Compound  Method  Remark  Barrier height ΦBn [eV]
fcc Au(100)/hexagonal InGaO3(0001) interface  ML-r²SCAN+rVV10 with HSE06 band edges  this method failed a lab check  0.22
orthorhombic Ru5Si3(010)/tetragonal TlInTe2(110) interface  ML-r²SCAN+rVV10 with HSE06 band edges  this method failed a lab check  0.08